Machine-learning estimates for materials that may not exist (not simulated directly).

formula	symmetry	case	method	remark	result
nickel platinum sulfide (NiPtS3)	P6_3/mmc	-	ML-r2SCAN+rVV10	-	ΔE_f -0.4 eV atom⁻¹
Sr3Ca2Si2N6	C2/c	-	ML-r²SCAN	without LO-TO splitting	ω_max(Γ) 880 cm⁻¹
magnesium indium tin nitride (Mg3In8Sn3N14)	P2_1	-	ML-r2SCAN+rVV10	-	shear modulus of elasticity 58 GPa
single-layer MoTe2 supported on NbC(100)	-	-	ML-r2SCAN+rVV10	-	energy per unit area to separate the interface into unrelaxed slabs 0.7 J m⁻²
FeAl2O4	Pm	-	ML-r²SCAN	-	α_V/3 at 300 K 7 ×10⁻⁶ K⁻¹
Ti3MoC4	Cmmm	-	ML-PBEsol	-	ρ(300 K) 24 μΩ-cm
lanthanum tungsten nitride (LaWN3)	C2/c	(1 1 -1) surface plane, from the bulk band edges	ML-r²SCAN	-	IP 4.6 eV
beryllium cadmium sulfide (BeCd2S3)	Imm2	Fe substitutional on Cd	ML-HSE06	further charges may be stable	ε(+/0) − E_v 0.6 eV